Estimates, from a fitted model

For each compound: ML-estimated refraction index; ML-estimated formation energy [eV/atom]; ML-estimated high-frequency permittivity; ML-estimated thermal conductivity κ [W/(m K)]; ML-estimated energy gap [eV]
ZnSi$_{0.9}$Ge$_{0.1}$As$_2$, 3.31, -0.24, 10.3, 10.1, 1.8
KYMo$_2$O$_8$, 1.91, -2.54, 3.68, 3.06, 3.8
TeBr$_4$, 2.41, -0.39, 5.3, 0.54, 2.4
AgZnTiRbF$_8$, 1.55, -2.86, 2.34, 0.89, 3.9
Sn$_6$K$_3$CsBr$_{16}$, 2.11, -1.22, 4.38, 0.411, 3.1
Sr$_5$SeO$_4$, 1.98, -2.92, 3.82, 4.21, 4.0
ReH$_8$Cl$_6$P$_2$, 1.75, -0.56, 3.07, 1.32, 3.5
Sr3Ga2Ge3O12, 1.80, -2.58, 3.25, 3.79, 4.7
Rb3DyGe2O7 (P63/mcm), 1.68, -2.43, 2.85, 1.50, 4.8
BaB1.96Fe0.04O4, 1.64, -2.94, 2.64, 3.20, 4.0
CdSnS3, 2.71, -0.63, 6.9, 1.45, 2.0
Tb2NCl3, 2.00, -2.42, 3.91, 1.60, 3.5
Sb2TiO7, 2.12, -2.04, 4.44, 6.2, 3.4
CdGeN$_2$, 2.42, -0.13, 5.5, 21.0, 2.2
Bi$_2$Eu$_8$Ir$_2$O$_{21}$Pd$_2$, 2.45, -2.36, 7.2, 2.55, 1.0
DyInO3, 1.98, -2.92, 3.80, 9.1, 3.7